Predictions of a model fitted to DFT for real and hypothetical materials

[ML-r²SCAN+rVV10] PbTeBr6 in C2/m: CBM effective mass = 0.85 m0
[ML-r²SCAN+rVV10] (B3P4H16)(BF4) in P4_2/m, no. 84: CBM effective mass = 1.16 m0
[ML-r²SCAN+rVV10] C17H13N3OS in P21/m: CBM effective mass = 5.5 m0
[ML-r²SCAN] BaTa5Ti4AsO24 in P-1, no. 2: CBM effective mass = 2.76 m0
[ML-r²SCAN] CaPbMg14Te16 in P-4m2, no. 115: CBM effective mass = 0.41 m0
[ML-r²SCAN] cesium pentafluorotellurate(IV) in Pbcm, no. 57: CBM effective mass = 1.27 m0
[ML-r²SCAN+rVV10] LuScS2Br2 in Pmm2, no. 25: CBM effective mass = 1.42 m0
[ML-r²SCAN+U] RbCuCrF6 in C2, no. 5: CBM effective mass = 29 m0
[ML-r²SCAN+rVV10] C14H24Cu2O18 in P-1, no. 2: CBM effective mass = 16.2 m0
[ML-r²SCAN+rVV10] vanadium diiodide in P-3m1, no. 164: CBM effective mass = 2.71 m0
[ML-r²SCAN+U] V2OF5 in C2: CBM effective mass = 7.8 m0
[ML-r²SCAN+rVV10] ordered Hg0.5Cd0.5Te0.75Se0.25 in C2/c, no. 15: CBM effective mass = 0.062 m0